Calculated results with some random noise added

When interstitial P diffusion in monoclinic HfO₂ in P2₁/c (monoclinic, singly negative) is calculated with approximate hybrid DFT (HSE06), the E_mig within the (1 0 0) plane is 1.86 eV.